Machine-learning estimates, not calculations

estimated hybrid DFT (HSE06) gives a Si–Ga defect pair (Si(O)–Ga(Sn)) in rutile SnO2 [P42/mnm] an Eb (neutral defects, positive = bound) of 3.04 eV.

ML-estimated hybrid DFT (HSE06) predicts that a Co–C defect pair (Co(i)–C(S)) in 2H-MoS2 [P63/mmc] has an Eb (C(S)^{0} + Co(i)^{+} → (C(S)-Co(i))^{+}, positive = bound) of 0.58 eV.

estimated hybrid DFT (HSE06) predicts that Ge on Al's site next to interstitial Be in wurtzite AlN [P63mc] has an Eb (Ge(Al)^{-} + Be(i)^{0} → (Ge(Al)-Be(i))^{-}, positive = bound) of 1.08 eV.

ML-predicted hybrid DFT (HSE06) predicts that a F–O defect pair (F(i)–O(C)) in beta-SiC has an Eb (p-type limit, EF = Ev, positive = bound) of 1.14 eV.

ML-hybrid DFT (HSE06) gives a Fe–C defect pair (Fe(i)–C(O)) in A-La2O3 an Eb (C(O)^{+} + Fe(i)^{+} → (C(O)-Fe(i))^{2+}, positive = bound) of 1.15 eV.

estimated hybrid DFT (HSE06) gives Mg on Sc's site next to a vacancy of Sc in cubic Sc2O3 [Ia-3] an Eb (Mg(Sc)^{-} + V(Sc)^{3-} → (Mg(Sc)-V(Sc))^{4-}, positive = bound) of -0.64 eV.

surrogate hybrid DFT (HSE06) gives a Cr–N defect pair (Cr(i)–N(O)) in rutile GeO2 an Eb (N(O)^{-} + Cr(i)^{2+} → (N(O)-Cr(i))^{+}, positive = bound) of 1.84 eV.

estimated hybrid DFT (HSE06) predicts that an Y–P defect pair (Y(Ga)–P(N)) in wurtzite GaN has an Eb (neutral defects, positive = bound) of -0.44 eV.

surrogate hybrid DFT (HSE06) predicts that a Be–Zr defect pair (Be(i)–Zr(Ti)) in anatase TiO2 has an Eb (n-type limit, EF = Ec, positive = bound) of -0.1 eV.

surrogate hybrid DFT (HSE06) gives Ba on W's site next to Ti on W's site in 2H-WS2 [P63/mmc] an Eb (neutral defects, positive = bound) of 1.14 eV.

estimated hybrid DFT (HSE06) gives Co on Ge's site next to Sb on Ge's site in diamond-cubic Ge [Fd-3m] an Eb (neutral defects, positive = bound) of 0.85 eV.

ML-hybrid DFT (HSE06) predicts that a C–vacancy defect pair (C(i)–V(Si)) in diamond cubic Si [Fd-3m] has an Eb (neutral defects, positive = bound) of 3.23 eV.

estimated hybrid DFT (HSE06) predicts that a vacancy–Sr defect pair (V(Be)–Sr(Be)) in wurtzite BeO [P63mc] has an Eb (Sr(Be)^{0} + V(Be)^{0} → (Sr(Be)-V(Be))^{0}, positive = bound) of 2.34 eV.

estimated hybrid DFT (HSE06) predicts that an In–Al defect pair (In(Zr)–Al(Zr)) in monoclinic ZrO2 [P21/c] has an Eb (Al(Zr)^{0} + In(Zr)^{0} → (Al(Zr)-In(Zr))^{0}, positive = bound) of 1.53 eV.

ML-predicted hybrid DFT (HSE06) gives an O–Fe defect pair (O(i)–Fe(i)) in zinc-blende GaP an Eb (Fe(i)^{0} + O(i)^{0} → (Fe(i)-O(i))^{0}, positive = bound) of 0.34 eV.

ML-hybrid DFT (HSE06) predicts that a pair made of a vanadium interstitial and substitutional F on the O site in sapphire (Al2O3) has an Eb (F(O)^{+} + vanadium(i)^{2+} → (F(O)-vanadium(i))^{3+}, positive = bound) of -0.76 eV.